1. LaTaN2S (100) (space group P4mm), from the bulk band edges: ML-r2SCAN meta-GGA ionization energy 4.83 eV